{"compound": "triclinic NiV2O6", "method": "ML-r2SCAN+U", "gap to the next-higher conduction band in the same spin channel [eV]": 0.0}
{"compound": "CoTiTaO6", "space_group": "P42nm, No. 102", "method": "ML-r2SCAN+U", "gap to the next-higher conduction band in the same spin channel [eV]": 0.1}
{"compound": "Zn5Ni24CrO30", "space_group": "C2/m, No. 12", "method": "ML-r2SCAN+U", "gap to the next-higher conduction band in the same spin channel [eV]": 0.3}
{"compound": "FeAlSi4O11", "space_group": "Pbcn, No. 60", "method": "ML-r2SCAN+U", "gap to the next-higher conduction band in the same spin channel [eV]": 0.0}
{"compound": "C14H24Ru2O18", "space_group": "P-1", "method": "ML-r2SCAN+rVV10", "gap to the next-higher conduction band in the same spin channel [eV]": 0.1}
{"compound": "RbFeS2O7", "space_group": "Ama2, No. 40", "method": "ML-DFT (r2SCAN)", "gap to the next-higher conduction band in the same spin channel [eV]": 0.0}
{"compound": "CeSeF", "space_group": "P4/nmm, No. 129", "method": "ML-DFT (r2SCAN)", "gap to the next-higher conduction band in the same spin channel [eV]": 0.3}
{"compound": "LiCu4Br7", "space_group": "P1", "method": "ML-DFT (r2SCAN)", "gap to the next-higher conduction band in the same spin channel [eV]": 0.9}
{"compound": "Rb2NaCoCl6", "space_group": "Immm, No. 71", "method": "ML-r2SCAN+U", "gap to the next-higher conduction band in the same spin channel [eV]": 0.1}
{"compound": "K2TlMnF8", "space_group": "P-1, No. 2", "method": "ML-r2SCAN+U+rVV10", "gap to the next-higher conduction band in the same spin channel [eV]": 1.1}
{"compound": "CsK2YbV2O8", "space_group": "P-3m1, No. 164", "method": "ML-DFT (r2SCAN)", "gap to the next-higher conduction band in the same spin channel [eV]": 2.5}